Surrogate-model predictions

formula  theory  remark  work of separation W<sub>sep</sub> [J/m^2]
cubic Ir(111) on top of cubic Ge(100)  ML-predicted r²SCAN+rVV10  this method failed a lab check: work of separation  3.08
C15 NdPt<sub>2</sub>(110) on top of fcc Co(110)  ML-predicted r²SCAN+rVV10  -  3.4
cubic SrMg(110) on top of monoclinic CuAl(001)  ML-predicted r²SCAN+rVV10  -  2.32
rhombohedral AlF<sub>3</sub>(10-14) on top of hexagonal CdS(11-20)  ML-predicted r²SCAN+rVV10  -  0.72
Pm-3m NdCd(110) on Pm-3n Mo3Si(100)  ML-predicted r²SCAN+rVV10  -  2.92
Rh(001) deposited on TaC(110) (rock salt structure)  ML-predicted r²SCAN+rVV10  this method has passed no lab check, and failed one on pairs that react  5.45
tetragonal TiAl<sub>3</sub>(001) on top of tetragonal TiAl(001)  ML-predicted r²SCAN+rVV10  -  4.25
cubic Pd<sub>3</sub>Sn(111) on top of monoclinic Pt<sub>3</sub>Si(11-1)  ML-predicted r²SCAN+rVV10  -  3.33
tetragonal HfO<sub>2</sub>(001) on top of orthorhombic Si<sub>2</sub>N<sub>2</sub>O(110)  ML-predicted r²SCAN+rVV10  -  2.79
cubic NaF(100) on top of tetragonal ThOTe(001)  ML-predicted r²SCAN+rVV10  -  0.2
WC-type ZrTe(11-20) on top of β′-TaRu(101)  ML-predicted r²SCAN+rVV10  -  2.41
hexagonal Ta<sub>4</sub>AlC<sub>3</sub>(0001) on top of orthorhombic RuSb<sub>2</sub>(010)  ML-predicted r²SCAN+rVV10  this method failed a lab check: work of separation  2.79